Machine-learning estimates for known or invented materials (not first-principles results)

nickel(111) on tantalum(V) nitride (011) (pseudobrookite type); ML-r²SCAN+rVV10 with HSE06 band edges; n-type Schottky barrier: 0.3 eV
sodium(110) on tellurium dioxide (101) (paratellurite type); ML-r²SCAN+rVV10 with HSE06 band edges; n-type Schottky barrier: 1.0 eV
ruthenium aluminide (110) on yttrium orthoaluminate (001) (orthorhombic perovskite type); ML-r²SCAN+rVV10 with HSE06 band edges; n-type Schottky barrier: 3.5 eV
cobalt aluminide (110) on silica(0001) (quartz structure); ML-r²SCAN+rVV10 with HSE06 band edges; n-type Schottky barrier: 2.9 eV
ruthenium aluminide (110) on boron oxide (01−11) (trigonal boria type); ML-r²SCAN+rVV10 with HSE06 band edges; n-type Schottky barrier: 3.3 eV
RuAl(110) on SiC(110) (zinc blende structure); ML-r²SCAN+rVV10 with HSE06 band edges; n-type Schottky barrier: 0.7 eV
molybdenum(110) on barium fluoride (111) (fluorite type); ML-r²SCAN+rVV10 with HSE06 band edges; n-type Schottky barrier: 2.7 eV
tantalum(110) on potassium chloride (001) (rock salt type); ML-r²SCAN+rVV10 with HSE06 band edges; n-type Schottky barrier: 1.9 eV
Bi(0001) on BaO-ended BaZrO3(001) (cubic perovskite structure); ML-r²SCAN+rVV10 with HSE06 band edges; n-type Schottky barrier: 2.8 eV
CuAu(101) on ZnWO4(010) (wolframite structure); ML-r²SCAN+rVV10 with HSE06 band edges; n-type Schottky barrier: 0.9 eV
chromium(110) on lithium gallate (100) (β-NaFeO2 type); ML-r²SCAN+rVV10 with HSE06 band edges; n-type Schottky barrier: 1.1 eV
palladium(111) on scandium phosphate (100) (zircon type); ML-r²SCAN+rVV10 with HSE06 band edges; n-type Schottky barrier: 2.7 eV